Predictions of a model fitted to DFT for real and hypothetical materials:

[ML-r2SCAN] YZn3 deposited on GaSb(110): interface energy E_int = 0.22 J m-2
[ML-HSE06] Cs3HgBr5 (space group Pnma): predicted band-gap energy = 3.62 eV
[ML-r2SCAN] Li2Sc2S5 (space group Cmcm): static dielectric constant ε0 = 17.2
[ML-r2SCAN] Al3Ge (space group Pm-3m): bulk modulus B0 = 77 GPa
[ML-HSE06 on a learned potential's paths] AgLaW2O8 (space group C2/m), silver diffusing interstitially, ion charge: 1, path: the easiest: activation energy for migration = 0.66 eV
[ML-r2SCAN] MgAgGeHO4 (space group P-3m1) (remark: without LO-TO splitting): ω_max(Γ) = 2321 cm⁻¹
[ML-r2SCAN] Re (space group P63/mmc), dilute Zr dopant: heat of solution ΔH_sol from the pure element = 0.57 eV
[ML-r2SCAN+U and HSE06] TeSr4O8 (space group C2/c): static dielectric constant ε0 = 13.2